# Properties predicted by machine learning for possibly hypothetical materials

Within ML-r2SCAN+rVV10, monoclinic Ba₉Ge₄Bi₁₂ (C2/m) is found to have an ε″ (interband, 0.5 eV) of 28.1. Within ML-r2SCAN+rVV10 with HSE06 band edges, Cr_Ga in monoclinic InGa₂As₃ (Cc) (remark: further charges may be stable) is found to have an acceptor level (0/−) below Ec of 0.37 eV. Within ML-r2SCAN+U, K6MnI8 (Fm-3m) is found to have a magnetization M of 0.003 Bohr magnetons per atom. monoclinic Ge₆CoS₅ (C2/m) was studied in ML-DFT (r2SCAN), where its ΘD equals 325 K. Within ML-DFT (r2SCAN), Rb3GeF7 (Cm) is found to have a maximum longitudinal piezoelectric coefficient e33* of 0.24 C/m2. Within ML-r2SCAN+rVV10 shifted to the HSE06 gap, rhombohedral Ra₂NI (R3̄m) is found to have a refractive index n in the crystallographic c direction at λ = 589 nm of 2.47. LaZnAgAl (P3m1) was studied in ML-DFT (r2SCAN), where its daylight transmission at 10 nm thickness equals 25.3 %. Within ML-r2SCAN with HSE06 band edges, Oᵢ in orthorhombic SrSnO₃ (strontium tin oxide) (Pnma) (in the growth regime where the defect forms most readily) (remark: further charges may be stable) is found to have a ΔEf(q = +1) with the Fermi energy at the VBM of 1.97 eV.